Machine-learning estimates, not calculations

Formula & Space group & Case & Theory & Remark & Result \\
\hline
bixbyite In2O3 & - & 1NN complex of interstitial Ni with one Li atom in an interstitial position & surrogate HSE06 & shallow levels aren't counted & ε(+3/+2) − E_V 1.76 eV \\
baddeleyite-type HfO2 & - & Lu_Hf-O_i pair & estimated HSE06 & - & Fermi-level-dependent binding energy at mid-gap -0.13 eV \\
cuprite (Cu2O) & - & vacancy of O next to interstitial Fe & ML-HSE06 & - & association energy for v_O(0) + Fe_i(+1) → v_O–Fe_i(+1) 0.43 eV \\
quartz-type GeO2 & - & nearest-neighbour configuration of N occupying one O site and a single Cl interstitial & surrogate HSE06 & - & binding energy for N_O(-1) + Cl_i(-1) → N_O–Cl_i(-2) -0.15 eV \\
Hf0.5Zr0.5O2 in hafnia's polar orthorhombic form, with Hf and Zr in alternate (001) planes & - & Sr_Hf substitutional defect as a nearest neighbour of a single Si atom replacing O & ML-HSE06 & - & binding energy (Fermi level at the host's own trapped hole's level) 0.62 eV \\
hexagonal La2O3 & - & vacancy on the oxygen site beside substitutional tungsten on the lanthanum sublattice & ML-predicted HSE06 & - & fixed-charge binding energy for W_La(-2) + v_O(0) → W_La–v_O(-2) 1.1 eV \\
4H-SiC & - & 1NN complex of the Co interstitial with P substituting for Si & ML-predicted HSE06 & - & complex binding energy with E_F at the valence band's top -1.14 eV \\
cubic BN & - & vacancy of B next to interstitial Cl & ML-predicted HSE06 & - & binding energy of the -2 complex 6.45 eV \\
diamond & - & B on C's site next to interstitial F & ML-predicted HSE06 & - & binding energy (positive if they attract) (B_C(-1) + F_i(-1) + h⁺ → B_C–F_i(-1)) 0.28 eV \\
sinoite (Si2N2O) & - & carbon atom at an interstitial site beside a titanium atom occupying a silicon site & ML-predicted HSE06 & - & binding energy, neutral complex from neutral partners 0.76 eV \\
cubic Sc2O3 & - & antimony atom occupying a scandium site paired with silicon substituting for scandium & surrogate HSE06 & - & stabilization energy of the pair in Sb_Sc(0) + Si_Sc(-1) → Sb_Sc–Si_Sc(-1) 0.79 eV \\
rhombohedral LaAlO3 & - & Ba on La's site next to Mo on Al's site & ML-HSE06 & - & E_B (neutral) 3.91 eV \\
diamond cubic Si & Fd-3m & La substituting for Si next to substitutional P on the Si sublattice & ML-predicted HSE06 & shallow levels aren't counted & transition level above valence band (+1/0) 0.33 eV \\
InGaZnO4 & P2/m & calcium replacing a zinc atom next to a nitrogen atom occupying an oxygen site, an ordered alloy & ML-estimated HSE06 & - & complex binding energy for total charge +5 -0.28 eV \\
α-quartz SiO2 & P3221 & Nb on Si's site next to Zr on Si's site & surrogate HSE06 & - & association energy for Nb_Si(0) + Zr_Si(0) → Nb_Si–Zr_Si(0) 0.25 eV \\
fluorite CeO2 & - & Ag-on-Ce substitution adjacent to a single O vacancy & ML-predicted HSE06 & - & complex binding energy, Ag_Ce(-3) + v_O(0) → Ag_Ce–v_O(-3) 0.9 eV \\
hafnon (HfSiO4) & - & complex of a Cd atom occupying a Si site and an Y atom occupying a Hf site & ML-HSE06 & - & binding energy (positive if they attract) (Cd_Si(0) + Y_Hf(-1) → Cd_Si–Y_Hf(-1)) 0.24 eV \\
diamond-cubic Ge & Fd-3m & K atom occupying a Ge site next to a Sn atom occupying a Ge site & surrogate HSE06 & - & energy released by the reaction K_Ge(0) + Sn_Ge(0) → K_Ge–Sn_Ge(0) 0.31 eV \\
zinc-blende GaP & F-43m & single H interstitial as a nearest neighbour of substitutional Be on the Ga site & surrogate HSE06 & - & fixed-charge binding energy for Be_Ga(-1) + H_i(-1) → Be_Ga–H_i(-2) -0.24 eV \\
sphalerite ZnTe & - & I on Te's site next to Nb on Zn's site & estimated HSE06 & shallow levels aren't counted & (+1/0) level measured from the valence band maximum 1.37 eV \\
wurtzite GaN & P63mc & Cl_N-I_N pair & ML-predicted HSE06 & - & E_B (neutral) 0.14 eV \\
SnO & P4/nmm & Re migration by the interstitial mechanism, tetragonal, charge +3 & ML-r2SCAN & - & activation energy for migration 1.17 eV \\
β-Ga2O3 & C2/m & S substituting for O next to a single K interstitial & ML-estimated HSE06 & shallow levels aren't counted & +5/+3 ionization level above the VBM 0.87 eV \\
wurtzite ZnO & P63mc & Zn-on-O substitution directly beside the Al_Zn substitutional defect & ML-predicted HSE06 & - & binding energy associated with Al_Zn(+1) + Zn_O(+4) → Al_Zn–Zn_O(+5) -1.52 eV \\